TaCrSi (space group Pnma, #62) was studied in ML-r2SCAN, where its energy of formation equals -0.45 eV/atom. a-Al2O3–In2O3 (57 mol% Al2O3, 43 mol% In2O3) was studied in ML-r2SCAN (remark: a learned potential made the glass), where its static dielectric constant equals 11.7.